| Compound | Functional | Remark | Valence band offset ΔEv (positive if lower in Ba0.5Sr0.5Hf0.25Ti0.75O3) [eV] |
|---|---|---|---|
| SrZrO3/Ba0.5Sr0.5Hf0.25Ti0.75O3 interface, strained to KTa0.5Sb0.5O3 (001) | an ML model of a dielectric-dependent hybrid + SOC | this method failed a lab check | -0.57 |